Estimates, from a fitted model

# ML-estimated Debye temperature θ_D [K]; ML-estimated heat conductivity [W/(m K)]
hexagonal TaFe1.76V0.24 intermetallic (P63/mmc), 396, 6.6
AuNbTiVZr, 279, 15.1
PrRhSi3, 384, 19.8
Al0.81Ga0.2Fe0.495Rh0.495 intermetallic, 487, 26.3
Mn2.7Nb0.3 intermetallic, 428, 8.0
LaOBiTe2, 173, 1.22
CoMnB, 605, 19.4
tetragonal NaAl0.99Ga0.01Si (sodium aluminum gallium silicide) (P4/nmm), 377, 4.20
Ni0.125Co1.125Ge (nickel cobalt germanide), 429, 13.4
TmGePd2 (Fm-3m), 229, 9.9
Mn2GeC, 457, 13.9
Ca2P5Au6, 181, 19.9
Te2Ga3Se5, 203, 1.14
SrAg2SnSe4 (strontium silver tin selenide), 164, 0.494
Ce0.02Ti0.98 intermetallic, 387, 17.8
B2Rh3Yb, 408, 21.7
Ba0.6Sr0.4Pb3 intermetallic, 128, 10.6
NdNi5Ti intermetallic, 362, 17.0
cubic Li2ZnPb intermetallic (F-43m), 216, 29.0
orthorhombic CsOSN (Pnma), 151, 0.88
CeCrSi3 (cerium chromium silicide), 370, 3.86
YbNi2Pb intermetallic, 189, 18.8
Ce2Fe3Ge5 (cerium iron germanide), 314, 2.36
ZrPd2Ga, 199, 7.7
TiCoTe (titanium cobalt telluride), 324, 6.0
Fe3Rh intermetallic, 373, 42.4
Au0.6Ca0.4 intermetallic, 172, 40.3
YbSnNi4 intermetallic, 278, 14.7
In2Ru intermetallic, 315, 4.33
Nb2Si, 484, 27.5
DyCoS2 (R-3m), 288, 2.35
Na3Ba3AlP4 (sodium barium aluminum phosphide), 262, 1.32